Calculated results with some random noise added

approximate r2SCAN meta-GGA gives S migration by the interstitial mechanism in LaAlO3 in R-3c (rhombohedral, charge +2) a migration energy barrier along the [1 2 -1] direction of 1.53 eV.